Machine-learning estimates, not calculations

ML-estimated HSE06 run on 4H-SiC [P63mc], Mg atom occupying a Si site beside Ag in place of one C atom finished: binding energy associated with Ag_C(+1) + Mg_Si(0) → Ag_C–Mg_Si(+1) = 3 eV
ML-estimated HSE06 run on rhombohedral LaAlO3 [R-3c], Ti_La-V_La pair (remark: shallow levels aren't counted) finished: transition level above valence band (+1/0) = 0.37 eV
ML-estimated HSE06 run on monoclinic HfO2, Mn interstitial beside Ba substituting for Hf (remark: shallow levels aren't counted) finished: +3/+2 level, VBM-referenced = 1.21 eV
ML-estimated r2SCAN run on ZrSiO4 [I41/amd], migration of interstitial platinum, zircon-type, charge +2 finished: energy barrier for diffusion (excluding formation) = 1.07 eV
ML-r2SCAN run on rhombohedral LiTaO3, +1 state of the interstitial Sb atom finished: rate-limiting migration barrier = 1.09 eV
ML-estimated HSE06 run on Y2O3, N interstitial carrying total charge +3, bixbyite finished: rate-limiting migration barrier = 1.06 eV
ML-predicted HSE06 run on AlAs [F-43m], O(As) diffusing via V(As) in the +2 charge state, zinc-blende finished: migration barrier = 2.62 eV
ML-HSE06 run on wurtzite AlN, complex of substitutional O on the N sublattice and interstitial Co finished: energy gain upon O_N(+1) + Co_i(-1) → O_N–Co_i(0) = 1.53 eV